Estimated by a model fitted to DFT

CdF2(110) (fluorite type) with a Rh(111) overlayer was studied in ML-predicted r2SCAN+rVV10 (remark: this method failed a lab check: a work of adhesion's change between two substrates), where its work of separation equals 1.22 J m⁻².

Within ML-predicted r2SCAN+rVV10, Fd-3m HfW2(100) on Pnma GeS(001) (remark: this method failed a lab check: work of separation) is found to have a work of separation of 3.27 J m⁻².